Task: estimate the ML-HSE06 with spin–orbit coupling result for the Si0.0625Ge0.90625Sn0.03125/Si0.15625Ge0.84375 interface, coherently strained to (001)-oriented Si0.90625Ge0.09375 (remark: this method failed a lab check).
Answer: CBO (Si0.15625Ge0.84375 − Si0.0625Ge0.90625Sn0.03125) -0.02 eV